Crystal & Space group & Theory & Electronic permittivity \\
\hline
monoclinic Y$_{5}$Ta$_{2}$O$_{12}$ & C2/m & ML-HSE06 hybrid DFT & 4.3 \\